Machine-learning estimates, not calculations

beta-Ga2O3 (C2/m), missing O atom beside Te at an O site; ML-HSE06; binding energy of the complex formed via Te_O(+2) + v_O(+2) → Te_O–v_O(+4) -0.19 eV